Estimated by a model fitted to DFT

Calculations on W in interstitial configuration with charge 0 in litharge-type SnO with estimated HSE06 yield a migration barrier of 1.49 eV.

Calculations on Ni(i) with charge +1 in GaP [F-43m] (zinc-blende) with estimated r2SCAN yield an energy barrier for diffusion (excluding formation) of 0.38 eV.

With surrogate HSE06, we obtain for Cl(O) diffusing via V(O) carrying total charge -1 in HfSiO4 (zircon-type) a migration barrier of 4.6 eV.

With ML-DFT (r2SCAN), we obtain for vanadium interstitial migration in bulk 2H-WSe2 (1+ charge state) a migration barrier of 1.28 eV.

With ML-r2SCAN, we obtain for the Ni interstitial in charge state +3 in ZrO2 (tetragonal) an energy barrier for diffusion (excluding formation) of 2.24 eV.

Calculations on substitutional B on the Ga sublattice diffusing with a Ga vacancy in charge state -1 in GaSb [F-43m] (zinc-blende) with estimated r2SCAN yield a diffusion barrier of 2.01 eV.

Calculations on Ta_Ge bound to a nearest-neighbour Ge vacancy [+2] in Ge (diamond-cubic) with ML-predicted r2SCAN yield an activation energy for migration of 1.5 eV.

Calculations on Co_i, q = 0 in GeO2 (rutile) with surrogate r2SCAN yield a diffusion barrier of 0.24 eV.

With estimated HSE06, we obtain for the interstitial Be atom carrying total charge 0 in zinc-blende CdTe a migration barrier of 0.67 eV.

With ML-predicted r2SCAN, we obtain for Zr hopping via vacancies in BeO [P63mc] (wurtzite, on Be's site, paired with a vacancy of Be, charge 0) a migration barrier of 2.47 eV.

With surrogate HSE06, we obtain for Si_O bound to a nearest-neighbour O vacancy in the 0 charge state in monoclinic HfO2 a migration barrier of 2.93 eV.

With ML-r2SCAN, we obtain for the -1 state of vacancy-assisted Mg on Si sites (with V_Si) in SiC (4H) an energy barrier for diffusion (excluding formation) of 4.15 eV.

With ML-estimated r2SCAN, we obtain for C_int [+4] in In2O3 [Ia-3] (bixbyite) a migration barrier of 1.7 eV.

Calculations on diffusing Mo interstitials [+2] in ZnO [P63mc] (wurtzite) with ML-r2SCAN yield a migration barrier of 1.08 eV.

Calculations on hydrogen migration by the interstitial mechanism in ZnTe [F-43m] (zinc-blende, charge -1) with ML-HSE06 yield a rate-limiting migration barrier of 0.85 eV.

With surrogate r2SCAN, we obtain for interstitial gallium diffusion in ZnS [F-43m] (zinc-blende, charge +1) an energy barrier for diffusion (excluding formation) of 0.97 eV.

Calculations on Y-site Ni with an adjacent Y vacancy with charge -4 in bixbyite Y2O3 with surrogate r2SCAN yield a migration barrier of 2.16 eV.

With ML-predicted r2SCAN, we obtain for interstitial Ar with charge 0 in zinc-blende AlAs a migration energy of 1.18 eV.

Calculations on migration of interstitial Se in TiO2 [P42/mnm] (rutile, charge +2) with ML-predicted r2SCAN yield an energy barrier for diffusion (excluding formation) of 1.08 eV.

With ML-HSE06, we obtain for interstitial Ba, q = +2 in Al2O3 [R-3c] (corundum) a hopping barrier for long-range diffusion of 3.29 eV.

Calculations on Ni_i in charge state +2 in BAs (zinc-blende) with ML-r2SCAN yield a diffusion barrier of 1.64 eV.

Calculations on As on Ca moving with a neighbouring V_Ca in the +1 charge state in fluorite CaF2 with estimated r2SCAN yield a migration barrier of 2.36 eV.

With surrogate HSE06, we obtain for ruthenium migration by the interstitial mechanism in AlN [P63mc] (wurtzite, charge +3) an activation energy for migration of 2.47 eV.

With ML-estimated r2SCAN, we obtain for interstitial Co atoms carrying total charge +2 in diamond a migration energy of 1.02 eV.